In0.5Al0.1875Ga0.3125As–HgS heterointerface, (001) orientation, at the in-plane lattice constant of InAs / ML-HSE06 with spin–orbit coupling (remark: this method failed a lab check) / Ev(first layer) - Ev(second layer): 0.45 eV
tetragonal zinc metal (Zn) (I41/amd), dilute S impurity / ML-r2SCAN / enthalpy of solution from the pure element: 0.51 eV